# Properties predicted by machine learning for real and hypothetical materials (not calculations)

| compound | theory | remark | work of separation [J/m²] |
|---|---|---|---|
| Pb(111) on Ta2C(0001) (anti-CdI2 structure) | ML-r²SCAN+rVV10 | this method failed a lab check | 2.64 |